junction between InxGa1−xAs (x = 0.125) and GaSb grown on Si(001) by ML-HSE06 with spin–orbit coupling (remark: this method failed a lab check) → conduction band offset Ec(GaSb) − Ec(In0.125Ga0.875As) 0.1 eV
junction between AlxGa1−xAs (x = 0.9375) and GaAs1−xSbx (x = 0.4375) grown on In0.375Ga0.625As(001) by ML-HSE06 with spin–orbit coupling (remark: this method failed a lab check) → conduction band offset Ec(GaAs0.5625Sb0.4375) − Ec(Al0.9375Ga0.0625As) -0.1 eV
In0.1875Ga0.8125As/In0.1875Al0.625Ga0.1875As0.6875Sb0.3125 on InP(001) by ML-HSE06 with spin–orbit coupling (remark: this method failed a lab check) → conduction band offset Ec(In0.1875Al0.625Ga0.1875As0.6875Sb0.3125) − Ec(In0.1875Ga0.8125As) 0.8 eV
junction between In0.0625Al0.5625Ga0.375As and CdxMg1−xS (x = 0.4375) grown on GaAs(001) by ML-HSE06 with spin–orbit coupling (remark: this method failed a lab check) → conduction band offset Ec(Cd0.4375Mg0.5625S) − Ec(In0.0625Al0.5625Ga0.375As) -0.5 eV
junction between AlAs1−xPx (x = 0.4375) and GaAs1−xPx (x = 0.6875) grown on GaP(001) by ML-HSE06 with spin–orbit coupling (remark: this method failed a lab check) → conduction band offset Ec(GaAs0.3125P0.6875) − Ec(AlAs0.5625P0.4375) 0.6 eV
Zn0.0625Cd0.9375Se/ZnS0.3125Te0.6875 on Zn0.125Cd0.875Se(001) by ML-HSE06 with spin–orbit coupling (remark: this method failed a lab check) → conduction band offset Ec(ZnS0.3125Te0.6875) − Ec(Zn0.0625Cd0.9375Se) 0.9 eV
junction between InxAl1−xAs (x = 0.6875) and In0.375Al0.125Ga0.5As grown on AlSb(001) by ML-HSE06 with spin–orbit coupling (remark: this method failed a lab check) → conduction band offset Ec(In0.375Al0.125Ga0.5As) − Ec(In0.6875Al0.3125As) -0.2 eV
junction between In0.625Ga0.375As0.4375P0.5625 and CdS1−xSex (x = 0.625) grown on Si0.5Ge0.5(001) by ML-HSE06 with spin–orbit coupling (remark: this method failed a lab check) → conduction band offset Ec(CdS0.375Se0.625) − Ec(In0.625Ga0.375As0.4375P0.5625) -0.4 eV
In0.25Ga0.75As0.6875Sb0.3125/In0.125Al0.75Ga0.125As on InP(001) by ML-HSE06 with spin–orbit coupling (remark: this method failed a lab check) → conduction band offset Ec(In0.125Al0.75Ga0.125As) − Ec(In0.25Ga0.75As0.6875Sb0.3125) 0.5 eV
junction between CdSe1−xTex (x = 0.9375) and CdxMg1−xTe (x = 0.3125) grown on MgS0.125Te0.875(001) by ML-HSE06 with spin–orbit coupling (remark: this method failed a lab check) → conduction band offset Ec(Cd0.3125Mg0.6875Te) − Ec(CdSe0.0625Te0.9375) 0.7 eV
junction between InxAl1−xN (x = 0.125) and AlxGa1−xN (x = 0.75) grown on Al0.0625Ga0.9375N(0001) by ML-HSE06 with spin–orbit coupling (remark: this method failed a lab check) → conduction band offset Ec(Al0.75Ga0.25N) − Ec(In0.125Al0.875N) 0.3 eV
junction between MgS1−xSex (x = 0.875) and In0.125Al0.6875Ga0.1875As0.625Sb0.375 grown on InP(110) by ML-HSE06 with spin–orbit coupling (remark: this method failed a lab check) → conduction band offset Ec(In0.125Al0.6875Ga0.1875As0.625Sb0.375) − Ec(MgS0.125Se0.875) 0.1 eV
junction between GaAs1−xPx (x = 0.1875) and In0.125Al0.6875Ga0.1875P grown on MgS(110) by ML-HSE06 with spin–orbit coupling (remark: this method failed a lab check) → conduction band offset Ec(In0.125Al0.6875Ga0.1875P) − Ec(GaAs0.8125P0.1875) -0.1 eV
junction between In0.8125Al0.125Ga0.0625As and In0.125Al0.875As0.5Sb0.5 grown on GaSb(110) by ML-HSE06 with spin–orbit coupling (remark: this method failed a lab check) → conduction band offset Ec(In0.125Al0.875As0.5Sb0.5) − Ec(In0.8125Al0.125Ga0.0625As) 1.1 eV
junction between InxGa1−xN (x = 0.1875) and In0.0625Al0.875Ga0.0625N grown on ZnO(10−10) by ML-HSE06 with spin–orbit coupling (remark: this method failed a lab check) → conduction band offset Ec(In0.0625Al0.875Ga0.0625N) − Ec(In0.1875Ga0.8125N) 1.2 eV
junction between InP1−xSbx (x = 0.625) and InxAl1−xSb (x = 0.3125) grown on In0.375Al0.625Sb(001) by ML-HSE06 with spin–orbit coupling (remark: this method failed a lab check) → conduction band offset Ec(In0.3125Al0.6875Sb) − Ec(InP0.375Sb0.625) 1.0 eV